These calculated values have been blurred a little, so none is exact.

The approximate r²SCAN+rVV10 with HSE06 band edges data give the VBO (PtSTe relative to ScOBr) for a bilayer with scandium oxybromide on top of PtSTe (remark: this method failed a lab check: barrier for holes) as 3.8 eV.
In approximate r²SCAN+rVV10 with HSE06 band edges, the VBO (Sb2Te3 relative to MoTe2) associated with a bilayer with molybdenum ditelluride on top of antimony telluride (remark: this method failed a lab check: barrier for holes) is about -0.2 eV.
System: LaOCl on ZnPS3 (remark: this method failed a lab check: barrier for holes); functional: approximate r²SCAN+rVV10 with HSE06 band edges; VBO (ZnPS3 relative to LaOCl): 0.91 eV.
With exchange and correlation described by approximate r²SCAN+rVV10 with HSE06 band edges, the VBO (PtSe2 relative to HfSe3) for a bilayer with hafnium triselenide on top of platinum diselenide (remark: this method failed a lab check: barrier for holes) is 0.5 eV.
For a bilayer with molybdenum sulfide selenide on top of bismuth telluride (remark: this method failed a lab check: barrier for holes), approximate r²SCAN+rVV10 with HSE06 band edges gives the VBO (Bi2Te3 relative to MoSeS) as 0.1 eV.
For the VBO (phosphorene relative to LaOI) for LaOI on phosphorene (remark: this method failed a lab check: barrier for holes), the approximate r²SCAN+rVV10 with HSE06 band edges value is about 1.2 eV.
With exchange and correlation described by approximate r²SCAN+rVV10 with HSE06 band edges, the VBO (Bi2Te2S relative to SnSe2) for SnSe2 on Bi2Te2S (remark: this method failed a lab check: barrier for holes) is about 0.20 eV.
Question: For a bilayer with MoxW1−xS2 (x = 0.25) on top of MoTeS (remark: this method failed a lab check: barrier for holes), what is the VBO (MoTeS relative to Mo0.25W0.75S2) in approximate r²SCAN+rVV10 with HSE06 band edges? Answer: about -0.4 eV.
The approximate r²SCAN+rVV10 with HSE06 band edges number for the VBO (WSeTe relative to MoTeS) of MoTeS on WSeTe (remark: unreliable, as it has next to no gap; this method failed a lab check: barrier for holes) is about 0.9 eV.
Estimated VBO (InSe relative to BN) for a bilayer with boron nitride on top of indium monoselenide (remark: this method failed a lab check: barrier for holes) (approximate r²SCAN+rVV10 with HSE06 band edges): about 0.23 eV.
With the approximate r²SCAN+rVV10 with HSE06 band edges functional, the VBO (GeH relative to InSe) for a bilayer with indium monoselenide on top of germanium monohydride (remark: this method failed a lab check: barrier for holes) works out to about 1.56 eV.
As for a bilayer with tin monosulfide on top of bismuth triiodide (remark: this method failed a lab check: barrier for holes), the VBO (BiI3 relative to SnS) with approximate r²SCAN+rVV10 with HSE06 band edges comes out at about -1.97 eV.
Property: VBO (BiI3 relative to CdI2); system: a bilayer with cadmium iodide on top of bismuth triiodide (remark: this method failed a lab check: barrier for holes); approximate r²SCAN+rVV10 with HSE06 band edges value: 0.03 eV.
With exchange and correlation described by approximate r²SCAN+rVV10 with HSE06 band edges, the VBO (WSi2N4 relative to arsenene) for arsenene on WSi2N4 (remark: this method failed a lab check: barrier for holes) is 0.12 eV.
